Calculated results with some random noise added

1. monoclinic Ga2O3, lithium–lithium defect pair (Li_Ga–Li_i): approximate HSE06 (remark: the host may rearrange around Li_Ga–Li_i(+2)) pairing energy ((Li_Ga–Li_i)²⁺ from Li_Ga⁺ + Li_i⁺, > 0 is attractive) 0.6 eV
2. ordered Hf0.5Zr0.5O2 in Pc, fluorine–vacancy defect pair (F_O–v_O), alloy with ordered site occupancy: approximate HSE06 pairing energy (Fermi level at the host's own trapped hole's level, > 0 is attractive) -0.04 eV
3. theta-Al2O3, magnesium–vacancy defect pair (Mg_Al–v_O): approximate HSE06 pairing energy ((Mg_Al–v_O)⁺ from Mg_Al⁻ + v_O²⁺, > 0 is attractive) 1.42 eV
4. baddeleyite (ZrO2), lanthanum–fluorine defect pair (La_Zr–F_i): approximate HSE06 (remark: the host may rearrange around La_Zr–F_i(0); the host may rearrange around F_i(0); F_i can rearrange into a lower defect) pairing energy (neutral defects, > 0 is attractive) 2.6 eV